Task: estimate the ML-r²SCANh result for Ti$_{3}$Sn$_{6}$GePt$_{2}$O$_{24}$ in No. 9 (remark: without LO-TO splitting).
Answer: highest zone-center phonon frequency 808 cm-1

Q: What does ML-DFT (r2SCAN) give for amorphous Si30H46C15N9 at 2.510 g/cm³ (remark: a learned potential made the glass)?
A: The static dielectric constant is 8.

Q: What does ML-DFT (r2SCAN) give for a film of Lu$_{3}$Sn on ZrO$_{2}$, with 7 O/nm² at the interface (remark: a learned potential made the glass)?
A: The unrelaxed work of separation is 4.3 J/m².

Q: What does ML-DFT (r2SCAN) give for a neutral carbon monovacancy (VC) in Ta$_{2}$HfThC$_{4}$ in No. 160 (C-rich chemical potentials)?
A: The formation energy is 0.5 eV.

Q: What does ML-DFT (r2SCAN) give for NaCa3OsO6 in R-3c?
A: The shear modulus is 62 GPa.

Task: estimate the ML-DFT (r2SCAN) result for a neutral tungsten monovacancy (VW) in W$_{4}$Cr$_{2}$O$_{11}$ in No. 14 (W-rich chemical potentials).
Answer: formation energy 1.9 eV

Q: What does ML-GW (G₀W₀@r²SCAN) give for tin ditelluride (SnTe$_{2}$) in No. 109?
A: The estimated band gap is 1.6 eV.

Task: estimate the ML-r²SCANh result for Pb$_{3}$Zn$_{3}$TeO$_{14}$V$_{2}$ in No. 60.
Answer: electronic permittivity 4.1

Task: estimate the ML-r²SCAN+rVV10 result for 1L GeS in contact with Cu(110).
Answer: unrelaxed work of separation 1.7 J/m²

Task: estimate the ML-hybrid DFT (HSE06) result for Au$_{2}$RbCsO$_{2}$ in No. 15.
Answer: estimated band gap 2.7 eV

Q: What does ML-DFT (r2SCAN) give for GaPt$_{2}$La in No. 166?
A: The shear modulus is 36 GPa.

Task: estimate the ML-r²SCAN+U result for ScCrMoO6 in P42nm.
Answer: shear modulus 100 GPa

Q: What does ML-hybrid DFT (HSE06) give for a-Ga$_{0.52}$La$_{0.28}$Al$_{0.2}$O$_{1.5}$ (remark: a learned potential made the glass)?
A: The estimated gap with tail states is 4.8 eV.

Q: What does an ML model of the study of adsorption in HSE06 (starting from r²SCAN's structures) give for AuCu$_{4}$S$_{4}$(100) surface in No. 121?
A: The adsorption energy of N by HSE06 is 1.8 eV.

Q: What does ML-r²SCAN+rVV10 with HSE06 band edges give for the La(111)–MoO$_{3}$(100) (molybdite structure) interface?
A: The electron barrier is 0.4 eV.

Q: What does ML-DFT (r2SCAN) give for a ZrN/InGaAs$_{2}$(001) stack?
A: The interface energy is 1.3 J/m².

Q: What does ML-r²SCAN+rVV10 give for DyAl₃C₃ in Pnma, No. 62?
A: The mean lattice thermal conductivity with one isotope of each element at 300 K by the Boltzmann equation in r2SCAN is 9 W/(m K).

Q: What does ML-r²SCAN+rVV10 give for a cubic Ar(111)/orthorhombic AlGaN$_{2}$(010) [wurtzite (10-10)] junction (remark: this method failed a lab check)?
A: The work of separation is 0.2 J/m².

Task: estimate the ML-DFT (r2SCAN) result for Cu$_{2}$Mg$_{2}$Ba in No. 127.
Answer: plasma frequency 4.0 eV

Q: What does ML-DFT (r2SCAN) give for TaTi2Cu5Rh4 in Fm-3m?
A: The estimated band gap is 0.0 eV.

Task: estimate the ML-r²SCAN+rVV10 with HSE06 band edges result for monolayer BiOI on PdTe2 (remark: this method failed a lab check).
Answer: electron barrier -0.1 eV

Q: What does ML-r²SCAN with hybrid band edges give for amorphous La0.8N0.2O1.7 on Si (remark: a learned potential made the glass; this method failed a lab check)?
A: The electron barrier is 1.6 eV.

Task: estimate the ML-r²SCAN+rVV10 result for orthorhombic zinc monoarsenide(021) surface.
Answer: ionization energy 4.8 eV

Task: estimate the ML-hybrid DFT (HSE06) result for a-As$_{9}$Ge$_{20}$S$_{71}$ (remark: a learned potential made the glass).
Answer: estimated gap without tail states 3.1 eV